Approximate values from a learned model for real and hypothetical materials.

ML-r2SCAN gives monoclinic Zn2P2S6 (space group C2/m, monoclinic) an electronic permittivity of 6.07.